ML estimates for materials that may not exist.

## aluminum phosphide (110) covered by YGa
ML-r²SCAN results
interfacial energy per unit area (γ_int): -0.37 J/m^2